Every entry in this file is a machine-learned estimate of what the listed functional would return, not a calculated or measured result. Some random noise has been added.

Result for a single Hf interstitial in the first coordination shell of Te on the S sublattice in WS2 (P63/mmc), ML-predicted HSE06 level, pair stabilization energy (energy saved by combining two neutral defects into a neutral complex): about 0.54 eV.
Based on ML-predicted HSE06, the binding energy (energy released when two neutral defects form a neutral pair) for a single H interstitial immediately neighbouring a single Pd interstitial in zinc-blende InP is estimated at about 1.2 eV.
For the 1NN complex of the Pt interstitial with the Al interstitial in CaF2, the ML-predicted HSE06 binding energy (neutral pair relative to its separate neutral parts, positive if bound) is 1.15 eV.
The entry for GaSb with an extra Zn atom between lattice sites sitting right next to Te on the Sb sublattice (remark: all defects neutral) records the ML-predicted HSE06 defect-pair binding energy as about 0.3 eV.
Entry for Al2O3 (R-3c) containing a single F atom replacing O and a single Li atom replacing Al as nearest neighbours: ML-predicted HSE06 pair stabilization energy (energy saved by combining two neutral defects into a neutral complex) = 7.2 eV.
In ML-predicted HSE06, the pairing energy (isolated neutral defects minus neutral pair, positive if bound) associated with N on the Sb sublattice and one Se atom in place of a host Sb atom side by side in zinc-blende GaSb is 0.4 eV.
With ML-predicted HSE06, the binding energy for a defect pair in wurtzite AlN with Au at a site normally held by Al next to P substituting for N (remark: all defects neutral) is about 1.8 eV.
The entry for an extra Cl atom between lattice sites and a single Mo interstitial in adjacent positions in the CaF2 (Fm-3m) lattice records the ML-predicted HSE06 pair binding strength (energy by which the neutral pair lies below its separate neutral constituents) as 7.1 eV.
Property: binding energy (energy released when two neutral defects form a neutral pair); system: a pair of adjacent defects in monolayer WS2 comprising one O atom in place of a host S atom and N on the S sublattice; ML-predicted HSE06 value: 0.4 eV.
ML-predicted HSE06 | a complex of an extra vanadium atom between lattice sites and an interstitial Cr atom at nearest-neighbour separation in TiO2 (P42/mnm) | complex binding energy (sum of the two neutral formation energies minus that of the neutral pair) | 0.1 eV
The pairwise binding energy obtained with ML-predicted HSE06 for an extra Na atom between lattice sites paired with one Bi atom in place of a host N atom at nearest-neighbour distance in Si3N4 (P63/m) (remark: all defects neutral) is -0.4 eV.
Going by ML-predicted HSE06, the pair binding energy for the nearest-neighbour configuration of the Zr interstitial and the Fe_Mo substitutional defect in bulk 2H-MoS2 (remark: all defects neutral) should be 1.56 eV.
Within ML-predicted HSE06, the defect-pair binding energy for the first-neighbour pair formed by the Pt-on-La substitution and a single Mn atom replacing La in La2O3 (P-3m1) (remark: all defects neutral) comes to 0.2 eV.
Note on P on the O sublattice and one Co atom in place of a host Sr atom on neighbouring sites in SrTiO3 (I4/mcm): defect-pair binding energy (all species neutral, positive for attraction) with ML-predicted HSE06 is 3.29 eV.
For a system consisting of one Ni atom in place of a host Ga atom paired with the Mn_Ga substitutional defect at nearest-neighbour distance in zinc-blende GaAs, the ML-predicted HSE06 complex binding energy (sum of the two neutral formation energies minus that of the neutral pair) is 0.1 eV.
ML-predicted HSE06 pair binding energy (energy of the isolated neutral defects minus that of the neutral pair) for a complex of Sb at a site normally held by Hf and an interstitial Mn atom at nearest-neighbour separation in Hf0.5Zr0.5O2 in hafnia's polar orthorhombic form, with Hf and Zr in alternate (001) planes: 1.3 eV.
